ML-hybrid DFT (HSE06) predicts that CaWNF5 (space group Pmn2_1, #31) has a predicted band gap of 4.71 eV.
ML-DFT (r2SCAN) gives NiNb2O6 (space group Pbcn) an orientation-averaged linear expansion coefficient α(300 K) of 6.0 ppm/°C.
ML-DFT (r2SCAN) gives LiCa4Y2B8O18ClBr2 (space group P4_2nm, #102) a static k value of 8.7.
ML-HSE06+SOC gives the InAs–InAs0.75P0.25 heterointerface, (110) orientation, at the in-plane lattice constant of In0.75Al0.25As (remark: this method failed a lab check) a VBO (InAs − InAs0.75P0.25) of 0.14 eV.
ML-hybrid DFT (HSE06) gives Rb2Te2 (space group P-62m) a high-frequency dielectric constant of 3.82.
ML-DFT (r2SCAN) gives TiCr2 on ZnTe(110) an interfacial energy of 0.84 J/m².
ML-r2SCAN+rVV10 predicts that amorphous Nb22Te14Se64 (at.%) (remark: a learned potential made the glass) has a density of 4.83 g cm⁻³.
ML-r2SCAN with hybrid band edges gives an a-La0.7Si0.3O1.65/WS2 monolayer gate stack (remark: a learned potential made the glass; this method failed a lab check) a conduction band discontinuity (barrier for electrons) of 3.35 eV.
ML-r2SCAN+rVV10 gives the (210) surface of ScRu2Ge (space group Fm-3m) a surface energy of 2.39 J/m².
ML-r2SCAN+rVV10 predicts that Pb(001) on Ga-ended Ti2GaC(0001) (211 MAX structure) (remark: this method failed a lab check) has a separation work of 1.22 J/m².
ML-r2SCAN+rVV10 predicts that amorphous (SnO2)0.773(Al2O3)0.129(Ga2O3)0.098 (remark: a learned potential made the glass) has a modulus of elasticity of 138 GPa.
ML-DFT (r2SCAN) gives Sr7CaAl8Ag8 (space group C2/m, #12) a shear modulus of 19.3 GPa.
ML-DFT (r2SCAN) predicts that ZnBa2YHf2Ti2O12 (space group P42) has an E_f of -3.34 eV atom⁻¹.
ML-r2SCAN+rVV10 predicts that amorphous B76Si24 oxide (remark: a learned potential made the glass) has a density of 2.05 g cm⁻³.
ML-r2SCAN+rVV10 with HSE06 band edges gives the Ca4Bi2O(001) [I4/mmm]/Al2O3(01-12) [R-3c] heterointerface, lattice match 3 a VBO (Ca4Bi2O − Al2O3) of 4.86 eV.
ML-DFT (r2SCAN) predicts that AlGaAs2(001) with a ScCu overlayer has an interfacial energy of -0.75 J/m².